crystal & space group & theory & estimated smallest direct gap [eV] \\
\hline
Ba8BiGe2Sb3Sn6 & Cc, monoclinic & ML-HSE & 0.81 \\